# Predictions of a model fitted to DFT for possibly hypothetical materials (not first-principles results)

- FePb$_2$Sb (iron lead antimonide) (P2$_1$/m): ML-r2SCAN+rVV10 bulk modulus K 38 GPa
- S$_{66}$Se$_{21}$Ge$_{13}$ glass: ML-r2SCAN+D3 (remark: a learned potential made the glass) energy of formation (E$_{form}$) 0.0 eV per atom
- Pr$_3$Fe$_6$ReO$_{17}$ (praseodymium iron rhenium oxide) (P2$_1$/c): ML-r2SCAN+U, with HSE06's ε∞ static k value 29
- Au$_2$(Se$_2$O$_5$)(SeO$_3$)$_2$ (C2/c), substitutional fluorine impurity at the oxygen site: ML-hybrid DFT (HSE06) (remark: further charges may be stable) (1+/0) charge transition level above the VBM 2.0 eV
- amorphous Hf87Te13 oxide: ML-r2SCAN with HSE06's shift (remark: a learned potential made the glass; this method failed a lab check) estimated optical band gap E$_g$ from the Tauc plot 4.5 eV
- CdIn$_2$GeO$_6$ (P2$_1$/c): ML-r2SCAN+U E$_{form}$ -1.8 eV per atom
- Mn (P4132), dilute Cr solute: ML-DFT (r2SCAN) solution energy relative to the elemental solute 0.1 eV
- La$_4$GaTe$_3$ (lanthanum gallium telluride) (Cmmm): ML-r2SCAN+rVV10 bulk modulus K 56 GPa